Rough figures, taken from calculations and perturbed at random.

In the case of IrSi on InGaAs<sub>2</sub>(110) (remark: this method failed a lab check: a barrier's change between two contacts on one III–V crystal; this method failed a lab check: a barrier's change between two nitrides or other such compounds on Si or Ge), the barrier height Φ<sub>Bp</sub> from approximate r2SCAN with HSE06 band edges is 0.18 eV.
The approximate HSE06+SOC E<sub>c</sub>(In<sub>0.9375</sub>Ga<sub>0.0625</sub>P) - E<sub>c</sub>(In<sub>0.4375</sub>Ga<sub>0.5625</sub>As) for In<sub>0.4375</sub>Ga<sub>0.5625</sub>As/In<sub>0.9375</sub>Ga<sub>0.0625</sub>P, coherently strained to (001)-oriented InP is 0.19 eV.
When N migration by the interstitial mechanism in Al2O3 (R-3c, corundum, charge -3) is treated with approximate r²SCAN, the energy barrier for three-dimensional migration is about 2.3 eV.
The table lists the approximate r2SCAN with HSE06 band edges barrier height Φ<sub>Bp</sub> for the amorphous HfSiO<sub>4</sub>–IrZn interface (remark: a learned potential made the glass; doubtful) as 4.59 eV.
